# A fitted model's guesses for real and hypothetical materials

ML-r2SCAN with HSE06 band edges run on AlO₄V (I4̄), N_O (remark: further charges may be stable) finished: (0/−) charge transition level above the VBM = 3.0 eV
ML-r2SCAN with HSE06 band edges run on O₉P₂Se₂ (Cc), N_O (remark: further charges may be stable) finished: (0/−) charge transition level above the VBM = 1.5 eV
ML-hybrid DFT (HSE06) run on Cu₂S₄W (I4̄2m), Ni_W (remark: further charges may be stable) finished: (0/−) charge transition level above the VBM = 1.0 eV
ML-r2SCAN+rVV10 with HSE06 band edges run on C₉H₅NO₃ (Pbcn), H-site vanadium (remark: further charges may be stable) finished: (0/−) charge transition level above the VBM = 2.7 eV
ML-hybrid DFT (HSE06) run on Cu₂SiTe₄Zn (I4̄2m), Li_Zn (remark: further charges may be stable) finished: (0/−) charge transition level above the VBM = 0.0 eV
ML-DD-RSH-CAM run on GeNa₄O₄ (P1̄), Al_Ge (remark: further charges may be stable) finished: (0/−) charge transition level above the VBM = 3.8 eV
ML-r2SCAN with HSE06 band edges run on Cu₂Ge₉O₁₄Zn₄ (C2/m), Vac_Cu (remark: further charges may be stable) finished: (0/−) charge transition level above the VBM = 0.5 eV
ML-hybrid DFT (HSE06) run on AsIn₃Se₃ (R3m), As_In (remark: further charges may be stable) finished: (0/−) charge transition level above the VBM = 1.3 eV
ML-r2SCAN with HSE06 band edges run on AgScSeS (Cm), N on Se's site (remark: further charges may be stable) finished: (0/−) charge transition level above the VBM = 0.0 eV
ML-r2SCAN+rVV10 with HSE06 band edges run on CrO₃ (Ama2), P_Cr (remark: further charges may be stable) finished: (0/−) charge transition level above the VBM = 2.3 eV
ML-hybrid DFT (HSE06) run on Ti2PdOsAs2 (Pm), Ti vacancy (remark: further charges may be stable) finished: (0/−) charge transition level above the VBM = 0.4 eV
ML-hybrid DFT (HSE06) run on ordered GaSb₀.₇₅As₀.₂₅ (P4̄3m), C_Sb (remark: further charges may be stable) finished: (0/−) charge transition level above the VBM = 0.0 eV
ML-r2SCAN with HSE06 band edges run on Bi₂Cs₃NbO₁₂V₂ (Pm), Biᵢ (remark: further charges may be stable) finished: (0/−) charge transition level above the VBM = 3.5 eV
ML-hybrid DFT (HSE06) run on RbNaCoMnSe3 (P-1), Co on Mn's site (remark: further charges may be stable) finished: (0/−) charge transition level above the VBM = 1.6 eV
ML-r2SCAN+rVV10 with HSE06 band edges run on O₂Rb₂ (P1̄), Vac_Rb (remark: further charges may be stable) finished: (0/−) charge transition level above the VBM = 1.3 eV
ML-r2SCAN+rVV10 with HSE06 band edges run on ordered Ga₀.₅Al₀.₅Sb (R3m), Ti_Al (remark: further charges may be stable) finished: (0/−) charge transition level above the VBM = 0.8 eV